Q: What does ML-DFT (r2SCAN) give for Zn3Pd(0001) in P6_3/mmc?
A: The work function is 4.66 eV.

Q: What does ML-hybrid DFT (HSE06) give for Sn2CrNaO6(11-1) in C2/c (from the bulk band edges)?
A: The ionization energy is 6.87 eV.

Q: What does ML-r2SCAN+rVV10 with HSE06 band edges give for a TaC(100)/Ba3As14(001) Schottky contact (remark: this method failed a lab check)?
A: The electron barrier is 0.76 eV.

Q: What does ML-DFT (r2SCAN) give for Nb3Ca9Rb2KO18 in R-3c?
A: The estimated band gap is 4.02 eV.

Task: estimate the ML-DFT (r2SCAN) result for La2Cu7Ga3 in P2/m.
Answer: estimated band gap 0.00 eV

Task: estimate the ML-DFT (r2SCAN) result for Ga2Ru2LaC in P4/mmm.
Answer: plasma frequency 3.82 eV

Q: What does an ML model of the study of adsorption in HSE06 (starting from r2SCAN+rVV10's structures) give for Cu3Rh13(113) in Amm2?
A: The adsorption energy of H by HSE06 is -0.77 eV.

Q: What does ML-HSE06+SOC give for the AlxGa1−xN (x = 0.1875)–Mg0.0625Cd0.0625Zn0.875O heterointerface grown on ZnO(10−10) (remark: this method failed a lab check)?
A: The hole barrier from the first layer into the second is -0.08 eV.

Q: What does ML-r2SCAN+D4 give for Ag2MgGe2Te4S(001) in P-4?
A: The surface energy is 0.37 J/m2.

Task: estimate the ML-r2SCAN+rVV10 result for Ca3ZrSbSiO2Cl in P4/nmm.
Answer: estimated band gap 0.00 eV

Task: estimate the ML-r2SCAN+rVV10 result for Sr3TeS2 in Cmcm.
Answer: static permittivity 11.0

Q: What does ML-DFT (r2SCAN) give for Ru2PdBi4Sn2Hf in Fm-3m?
A: The energy of formation is -0.11 eV/atom.

Task: estimate the ML-r2SCAN+rVV10 with HSE06 band edges result for P4/mmm Sr2Nb5O9(001) on Fm-3m K2S(111) (remark: this method failed a lab check).
Answer: electron barrier 0.59 eV

Task: estimate the ML-DFT (r2SCAN) result for NiZr2AsP in P6_3/mmc.
Answer: energy of formation -1.29 eV/atom

Task: estimate the ML-r2SCAN+rVV10 result for Tl2Li2SeO3(110) in C2.
Answer: surface energy 0.59 J/m2

Task: estimate the ML-DFT (r2SCAN) result for Zn3PdCa2Ge4 in P-4m2.
Answer: energy of formation -0.43 eV/atom